Surrogate-model predictions

Crystal & Theory & Remark & Result \\
\hline
trigonal MgCl2 (0001)/hexagonal LiO (10-10) interface & ML-r2SCAN+rVV10 & - & separation work 0.2 J/m^2 \\
orthorhombic ZrSi (111)/trigonal HfSe2 (0001) interface & ML-r2SCAN+rVV10 & this method failed a lab check: work of separation & separation work 0.7 J/m^2 \\
tetragonal AlInAs2 (100) [zincblende (110)]/orthorhombic Ba2In2O5 (100) interface & ML-r2SCAN+rVV10 & - & separation work 2.6 J/m^2 \\
Fm-3m Al(100) on Pm-3m ScRh3(111) & ML-r2SCAN+rVV10 & - & separation work 4.2 J/m^2 \\
tetragonal Pt2Si (100)/CuAu-I-type MnPt (110) interface & ML-r2SCAN+rVV10 & - & separation work 3.4 J/m^2 \\
full-Heusler Co2FeAl (110)/cubic ZnAl2O4 (100) interface & ML-r2SCAN+rVV10 & this method failed a lab check: work of separation & separation work 1.7 J/m^2 \\
cubic CaO (100)/monoclinic Ba3P14 (010) interface & ML-r2SCAN+rVV10 & - & separation work 0.4 J/m^2 \\
trigonal Ti6O (0001)/rhombohedral Bi4Se3 (0001) interface & ML-r2SCAN+rVV10 & - & separation work 3 J/m^2 \\
hcp Er (0001)/trigonal MgCl2 (0001) interface & ML-r2SCAN+rVV10 & this method failed a lab check: work of separation & separation work 0.4 J/m^2 \\
WC-type ZrTe (10-11)/orthorhombic perovskite GdGaO3 (100) interface & ML-r2SCAN+rVV10 & this method failed a lab check: work of separation & separation work 1.9 J/m^2 \\
cubic YH2 (111)/cubic KHgF3 (100) interface & ML-r2SCAN+rVV10 & this method failed a lab check: work of separation & separation work 4.8 J/m^2 \\
hexagonal InN (10-10)/monoclinic AlNbO4 (20-1) interface & ML-r2SCAN+rVV10 & - & separation work 0.8 J/m^2 \\
P63/mmc LaSeF(0001) on I4122 CdAs2(100) & ML-r2SCAN+rVV10 & - & separation work 0.5 J/m^2 \\
antifluorite Ir2P (110)/body-centered cubic Ta (111) interface & ML-r2SCAN+rVV10 & - & separation work 5.6 J/m^2 \\
cubic ScAl3 (100)/B1 NdSb (100) interface & ML-r2SCAN+rVV10 & - & separation work 1.3 J/m^2 \\
Tl(0001) on SiO2(100) (rutile structure) & ML-r2SCAN+rVV10 & this method failed a lab check: a work of adhesion's change between two substrates & ideal work of separation (W_sep) 0.5 J/m^2 \\
rhombohedral PdCoO2 (01-12)/trigonal SrZn2P2 (0001) interface & ML-r2SCAN+rVV10 & this method failed a lab check: work of separation & separation work 0.9 J/m^2 \\
Sr (001) deposited on Pd-terminated delafossite-structured PdCoO2 (0001) & ML-r2SCAN+rVV10 & this method has passed no lab check, and failed one on pairs that react & ideal work of separation (W_sep) 2.7 J/m^2 \\
hexagonal SrPd5 (11-21)/cubic Nb3Pt (110) interface & ML-r2SCAN+rVV10 & - & separation work 4.1 J/m^2 \\
trigonal Ti2O (01-11)/tetragonal TaP (103) interface & ML-r2SCAN+rVV10 & - & separation work 3.1 J/m^2 \\
Ga (010) deposited on orthorhombic perovskite-structured YAlO3 (001) & ML-r2SCAN+rVV10 & this method failed a lab check: a work of adhesion's change between two substrates & ideal work of separation (W_sep) 1 J/m^2 \\
Pm-3m SmRh(111) on Fm-3m Rh(111) & ML-r2SCAN+rVV10 & - & separation work 3.8 J/m^2 \\
C2/m Ni3Sn4(100) on R-3m NaYS2(0001) & ML-r2SCAN+rVV10 & this method failed a lab check: work of separation & separation work 1 J/m^2 \\
orthorhombic Ti9Se2 (100)/hexagonal Ti (0001) interface & ML-r2SCAN+rVV10 & - & separation work 4 J/m^2 \\
cubic NiMnSb (111)/orthorhombic Si2N2O (110) interface & ML-r2SCAN+rVV10 & this method failed a lab check: work of separation & separation work 2.4 J/m^2 \\
cubic YMg (100)/cubic Cu3NbSe4 (100) interface & ML-r2SCAN+rVV10 & this method failed a lab check: work of separation & separation work 2.2 J/m^2 \\
hexagonal AgCoO2 (0001)/TiO2 (100) [P42/mnm] interface & ML-r2SCAN+rVV10 & - & separation work 0.9 J/m^2 \\
R-3c Al2O3(0001) on Fm-3m Li2Te(111) & ML-r2SCAN+rVV10 & - & separation work 2 J/m^2 \\
cubic Laves phase PrMg2 (100)/B1 LiH (100) interface & ML-r2SCAN+rVV10 & this method failed a lab check: work of separation & separation work 0.7 J/m^2 \\
orthorhombic Zr3AlN (001)/hexagonal ZrB2 (10-11) interface & ML-r2SCAN+rVV10 & - & separation work 3.1 J/m^2 \\
A15 Cr3Si (110)/cubic TaN (100) interface & ML-r2SCAN+rVV10 & - & separation work 4.3 J/m^2 \\
H-phase Ti2AlN (0001)/NaCl-type TbN (100) interface & ML-r2SCAN+rVV10 & this method failed a lab check: work of separation & separation work 3.5 J/m^2 \\